This document contains no calculations or measurements, only machine-learned estimates of what each named method would give. Some random noise has been added.

For a nearest-neighbor Ca_Si–C_i pair in zincblende SiGe (F-43m, an ordered alloy), the binding energy (positive if they attract) (between neutral defects) at the surrogate HSE06 level of theory is 1.87 eV.
Q: What is the surrogate HSE06 binding energy (positive if they attract) (between neutral defects) for the C-B pair (C_Ge–B_i) in Ge? A: 2.5 eV.
At the surrogate HSE06 level, the complex binding energy for neutral defects (isolated defects minus complex) for a Co atom occupying a Ge lattice site adjacent to a P atom occupying a Si lattice site in zinc-blende Si₀.₅Ge₀.₅ (an ordered alloy) is 1.71 eV.
The surrogate HSE06 value of the interstitial trapping energy (energy before capture minus energy after, neutral charge states throughout) for the Al2V cluster in germanium after capturing one Na atom in an interstitial position is 1.23 eV.
Our surrogate HSE06 estimate of the capture energy (drop in energy on adding one neutral interstitial to the neutral cluster) for the Mn interstitial held at a single PV defect in silicon-I is about 3.7 eV.
For the S2Mg2V complex in diamond cubic Si (Fd-3m) (remark: all defects neutral), the total cluster binding energy expected from surrogate HSE06 is 8.29 eV.
Checked the surrogate HSE06 binding energy (positive if they attract) (between neutral defects) for the boron-tantalum pair (B_{Ge}–Ta_{i}) in zinc-blende Si0.5Ge0.5 (chemically ordered alloy) and got 1.09 eV.
In the surrogate HSE06 description of Sr on Si's site next to Sr on Si's site in zinc-blende SiGe (F-43m, an ordered alloy), the E_b for neutral pair from neutral constituents (energy cost of separating the pair) is about 0.9 eV.
Property: trapping energy (energy released when the neutral cluster binds one more neutral interstitial); system: the Cu_i defect held at a cluster of three Zn substituted next to a vacancy in α-germanium; surrogate HSE06 value: 2.2 eV.
For an interstitial fluorine atom next to strontium on the silicon site in zinc-blende SiGe (ordered alloy), we find the surrogate HSE06 binding energy E_b for neutral pair from neutral constituents (positive if bound) to be 2.2 eV.
For the O_i defect added to a vacancy whose nearest neighbours include three Sb in diamond-cubic Ge (Fd-3m), the trap binding energy (last interstitial only, all species neutral, positive if trapped) expected from surrogate HSE06 is 0.90 eV.
In the case of As replacing Si adjacent to W replacing Ge (As_Si–W_Ge) in zinc blende Si0.5Ge0.5 (long-range-ordered alloy), the complex binding energy for neutral defects (positive means attraction) from surrogate HSE06 is 1.63 eV.
Here the binding energy (positive if they attract) (between neutral defects) for an interstitial Zn atom paired with an interstitial Ni atom in zinc-blende GeSi (ordered mixed crystal) is given by surrogate HSE06 as 0.55 eV.
For a complex of carbon at a substitutional site and cobalt at a substitutional site in α-germanium, the binding energy E_b (isolated defects minus complex) for neutral pair from neutral constituents expected from surrogate HSE06 is 0.4 eV.
What does surrogate HSE06 give for the binding energy (neutral defects, energy cost of separating the pair) of Cu on Si's site next to interstitial S in diamond cubic Si (Fd-3m)? 1.70 eV.
The surrogate HSE06 value of the complex binding energy (neutral pair from neutral constituents, positive means attraction) for H on Ge's site next to interstitial Pd in diamond-cubic Ge (Fd-3m) is about 2.4 eV.
The value we adopt for the surrogate HSE06 cluster binding energy (isolated neutral vacancy and dopants minus the neutral cluster) of the vacancy-centred AlBV cluster in α-Ge is about 0.90 eV.
